Machine-learning estimates, not calculations

Compound & Space group & System & Method & Result \\
\hline
SnO & P4/nmm & Cr atom at an interstitial site carrying total charge +1, tetragonal & ML-predicted r2SCAN & migration barrier 0.64 eV \\
Y3Al5O12 & - & S on the O site paired with a O vacancy with charge +2, garnet & ML-estimated HSE06 & rate-limiting migration barrier 1.88 eV \\
C & Fd-3m & Se interstitial carrying total charge +2, diamond-cubic & ML-r2SCAN & migration barrier 4.18 eV \\
GeO2 & P3121 & N migration by the interstitial mechanism, α-quartz, charge -3 & surrogate r2SCAN & long-range migration barrier 1.64 eV \\
MgO & Fm-3m & Cr_i, q = +2, rock-salt & ML-r2SCAN & migration barrier 0.73 eV \\
zinc-blende GaP & - & Br substituting P and migrating via a P vacancy [+1] & ML-predicted HSE06 & migration barrier 2.87 eV \\
AlAs & - & Ru interstitial, q = +1, zinc-blende & surrogate HSE06 & migration barrier 1.06 eV \\
CoSi2 & Fm-3m & Pt migration by the vacancy mechanism, fluorite-type, on Si's site, paired with a vacancy of Si & surrogate r2SCAN & long-range migration barrier 1.88 eV \\